ZnxMg1−xS (x = 0.375)/Si1−xGex (x = 0.78125), pseudomorphic on Si0.75Ge0.25(001) was studied in ML-HSE06+SOC (remark: this method failed a lab check), where its electron barrier from Zn0.375Mg0.625S into Si0.21875Ge0.78125 equals -0.20 eV.
Within ML-r2SCAN with HSE06 band edges, the interface between HfGa2 and InP(110) (remark: this method failed a lab check) is found to have an n-type barrier height of 0.25 eV.
B2MnO6Si (R-3) was studied in ML-r2SCAN+U, where its m_h* equals 7.2 m_0.
Within an ML model of a dielectric-dependent hybrid+SOC, KTaO3/BaHfxGe1−xO3 (x = 0.75), pseudomorphic on KTa0.5Sb0.5O3(001) (remark: this method failed a lab check) is found to have an electron barrier from KTaO3 into BaHf0.75Ge0.25O3 of 2.16 eV.
glassy Si-Al-Sr-O (cation ratio Si:Al:Sr = 49:46:5) was studied in ML-HSE (remark: a learned potential made the glass), where its predicted band gap including tail states equals 5.63 eV.
AsLi6Mo2NO6 (Pmn21) was studied in ML-r²SCAN, where its high-frequency dielectric constant ε_∞ equals 3.82.
Within ML-r²SCAN, the sodium scandium tungsten nitride Na3Sc4W2N9 (P63mc) is found to have a predicted band gap of 1.95 eV.
Y_i diffusion in Y-Ir-Au compound Y5Ir2Au (I4/mcm) (path: the easiest) was studied in ML-r2SCAN on a learned potential's paths, where its barrier height for migration equals 0.42 eV.
Within ML-r2SCAN+rVV10, cubic Cs2TeBr6(100) grown on rhombohedral MgTiO3(10-14) (remark: this method failed a lab check) is found to have an ideal work of separation of 0.27 J/m2.
Y2CrO5 (C2/c) was studied in ML-r2SCAN+U and HSE06, where its static dielectric constant κ equals 14.9.
V3RhN (Pm-3m) was studied in ML-r²SCAN, where its average linear thermal expansion coefficient at 300 K equals 7.0 ×10⁻⁶ K⁻¹.
glassy Si20B19.2O44.3N16.4 was studied in ML-r²SCAN (remark: a learned potential made the glass), where its energy of formation equals -2.25 eV atom⁻¹.
Ca12H4O16Si3 (P-4) was studied in ML-r²SCAN, where its E_form equals -2.85 eV atom⁻¹.
Within ML-HSE, O on P's site in InP (P63mc) (remark: further charges may be stable) is found to have a trap level E_t − E_v (0/-1) of 1.36 eV.
LaScO3/BiAl0.25Sc0.75O3 on LaAl0.25Sc0.75O3(001) was studied in an ML model of a dielectric-dependent hybrid+SOC (remark: this method failed a lab check), where its electron barrier from LaScO3 into BiAl0.25Sc0.75O3 equals -1.89 eV.
Within an ML model of a dielectric-dependent hybrid+SOC, β-(AlxGa1−x)2O3 (x = 0.625)/β-(AlxGa1−x)2O3 (x = 0.75), pseudomorphic on β-Al0.75Ga1.25O3(001) (remark: this method failed a lab check) is found to have an electron barrier from β-Al1.25Ga0.75O3 into β-Al1.5Ga0.5O3 of 0.18 eV.
Within ML-r²SCAN, the Ir–Te antisite pair in zirconium iridium telluride Zr6IrTe2 (P-62m) (charge: 0) is found to have an antisite pair formation energy (nearby sites) of 1.51 eV.
Within ML-r²SCAN, the K-Mg-Ni-Pt compound KMg14Ni6Pt (P4mm) is found to have an E_form of -0.14 eV atom⁻¹.
YAl0.25In0.75O3/PbHfO3 on Ba0.5Pb0.5TiO3(001) was studied in an ML model of a dielectric-dependent hybrid+SOC (remark: this method failed a lab check), where its hole barrier from YAl0.25In0.75O3 into PbHfO3 equals -0.64 eV.
Within ML-r²SCAN, the vanadium ruthenium silicide V2RuSi6 (C222) is found to have an electron effective mass m* of 0.70 m_0.
The (0 0 1) surface plane of KP (potassium monophosphide) (P212121) was studied in ML-r²SCAN, where its valence band maximum below the vacuum level equals 1.66 eV.
NpAuS (I4/mmm) was studied in ML-r2SCAN+rVV10, where its bulk elastic modulus equals 89 GPa.
As6InLu3N7 (P6422) was studied in ML-r²SCAN, where its bulk elastic modulus equals 88 GPa.
Cd3Se2Te (Cmc21) was studied in ML-r2SCAN+rVV10 (remark: without LO-TO splitting), where its highest optical phonon frequency at Γ equals 192 cm⁻¹.
Within ML-r2SCAN+rVV10, Al2GeSb4Zn (I-42m) (temperature: 300) is found to have an average LTC at 300 K excluding isotope scattering, from r2SCAN Boltzmann transport calculations of 29.4 W/mK.
Li2TeO4 (lithium tellurate) (C2/c) was studied in ML-r²SCAN, where its electronic part of the relative permittivity at the r²SCAN level equals 3.23.
BiHNd4O3Te (Pmm2) (temperature: 300) was studied in ML-r²SCAN, where its average LTC at 300 K excluding isotope scattering, from r2SCAN Boltzmann transport calculations equals 4.4 W/mK.
Within ML-r2SCAN+rVV10 with HSE06 band edges, TiAl(101) deposited on NaCl(110) (rock salt type) is found to have an n-type barrier height of 1.69 eV.
The (0 1 0) surface plane of strontium gallium telluride SrGa2Te4 (Cccm) (from the bulk band edges) was studied in ML-HSE, where its valence band maximum below the vacuum level equals 4.27 eV.
hexagonal CdSe(11-20) grown on cubic VRh3(100) was studied in ML-r2SCAN+rVV10 (remark: this method failed a lab check), where its ideal work of separation equals 2.40 J/m2.
Within ML-r²SCAN, Pd2NiAl (Fmmm) is found to have a shear modulus of 66 GPa.
Within ML-r2SCAN+rVV10, the TiC(100)–monolayer GaSe interface is found to have an unrelaxed W_sep of 0.40 J/m2.